Estimated by a model fitted to DFT

Q: What does ML-r2SCAN+rVV10 give for Im-3m W(110) on C2/c Al2Ge2O7(110) (remark: this method failed a lab check: work of separation)?
A: The work of interfacial separation is 2.14 J/m².

Q: What does ML-r2SCAN+rVV10 give for P-3m1 Ag2F(01-11) on F-43m YPtSb(110) (remark: this method failed a lab check: work of separation)?
A: The work of interfacial separation is 2.49 J/m².

Q: What does ML-r2SCAN+rVV10 give for R-3c Ti2O3(01-12) on P63/mmc Ru(10-11)?
A: The work of interfacial separation is 3.31 J/m².

Q: What does ML-r2SCAN+rVV10 give for the InSe (0001) [P6_3/mmc]/cubic GaP (110) interface?
A: The work of interfacial separation is 0.2 J/m².